Estimated by a model fitted to DFT

formula & theory & remark & work of separation W_sep [J/m^2] \\
\hline
W(110) on BeAl2O4(101) (olivine structure) & ML-estimated r²SCAN+rVV10 & this method failed a lab check: a work of adhesion's change between two substrates & 2.1 \\
rhombohedral Bi₂Te₂Se(0001)/trigonal Er₂O₂Se(011̄1) junction & ML-estimated r²SCAN+rVV10 & - & 0.3 \\